NaTiSe2 in R-3m, (12-32) surface / ML-r2SCAN / tensile surface stress averaged over directions 0.7 N/m